Formula; Method; Remark; Schottky barrier to the conduction band [eV]
Hf5Sn3 on β-Ga2O3(100); ML-r²SCAN with HSE06 band edges; this method failed a lab check; 0.1
Ti4P3 on GaN(0001); ML-r²SCAN with HSE06 band edges; this method failed a lab check; 0.4